Estimated by a model fitted to DFT

| crystal | case | functional | remark | ε(+1/0) measured down from the conduction band edge [eV] |
|---|---|---|---|---|
| polar orthorhombic HfO2 | nearest-neighbor pair of an O interstitial and Mg at a Hf site | ML-HSE06 | shallow levels aren't counted | 5.13 |